Surrogate-model predictions

cubic Au(100) deposited on cubic HfRu(100) by ML-predicted r2SCAN+rVV10 → work of separation per unit area 4.22 J/m2
trigonal TiTe2(0001) deposited on hexagonal AuSn(10-10) by ML-predicted r2SCAN+rVV10 → work of separation per unit area 0.54 J/m2
hexagonal WC(10-10) deposited on cubic InP(100) by ML-predicted r2SCAN+rVV10 (remark: this method failed a lab check: work of separation) → work of separation per unit area 2.51 J/m2
rhombohedral PdCoO2(01-12) deposited on orthorhombic NiSb2(010) by ML-predicted r2SCAN+rVV10 → work of separation per unit area 1.14 J/m2
rhombohedral InF3(10-14) deposited on tetragonal Ba2OTe(001) by ML-predicted r2SCAN+rVV10 → work of separation per unit area 1.13 J/m2
W(100) [Im-3m] deposited on hexagonal Pt2Si3(10-10) by ML-predicted r2SCAN+rVV10 → work of separation per unit area 4.52 J/m2
orthorhombic TaNi3(100) deposited on orthorhombic Ni3B(001) by ML-predicted r2SCAN+rVV10 → work of separation per unit area 5.17 J/m2
rhombohedral MoB2(10-14) deposited on trigonal Ag2F(01-11) by ML-predicted r2SCAN+rVV10 → work of separation per unit area 1.91 J/m2
cubic Ag(100) deposited on cubic Fe3Al(110) by ML-predicted r2SCAN+rVV10 → work of separation per unit area 2.78 J/m2
I4/mmm Bi2O2Se(112) on Fm-3m CdF2(111) by ML-predicted r2SCAN+rVV10 → work of separation per unit area 0.62 J/m2
Fm-3m Co2MnSi(111) on R-3c AlF3(10-14) by ML-predicted r2SCAN+rVV10 (remark: this method failed a lab check: work of separation) → work of separation per unit area 0.81 J/m2
cubic CdSe(111)A deposited on rhombohedral Ca2PI(0001) by ML-predicted r2SCAN+rVV10 → work of separation per unit area 0.67 J/m2